Estimated by a model fitted to DFT

At the ML-HSE06 hybrid DFT level, the Ga-Hf pair (Ga_Ge–Hf_Ge) in alpha-quartz germanium dioxide in P3₁21 shows a pairing energy for Fermi level at the host's own trapped hole's level (positive means attraction) of 0.26 eV.
At the ML-predicted HSE06 hybrid DFT level, Ge on Al's site next to interstitial Cu in α-Al2O3 in R-3c shows a pairing energy for (Ge_Al-Cuᵢ)⁺⁴ formed from Ge_Al⁺¹ + Cuᵢ⁺³ (positive means attraction) of -1.41 eV.
At the estimated HSE06 hybrid DFT level, the Au-Au pair (Au_Si–Au_Si) in silicon (Si) (remark: shallow levels aren't counted) shows an ε(+1/0) − Ev of 0.07 eV.
At the surrogate HSE06 hybrid DFT level, C on N's site next to Hf on Ga's site in wurtzite GaN in P63mc shows a pairing energy for Fermi level at the conduction band minimum (positive means attraction) of 0.5 eV.